Estimates, from a fitted model

The ML-estimated modulus of rigidity of Nb0.96Mo0.04C0.964 is 210 gigapascals.
Co1 Zn2 is associated with an ML-estimated shear modulus of 49.6 GPa.
Does anyone have the ML-estimated modulus of rigidity of Al2 O7 Sc2 Sr1 (No. 139) handy?
It's 116 GPa.
props['AlMg2']['ML-estimated rigidity modulus'] = '21.8 GPa'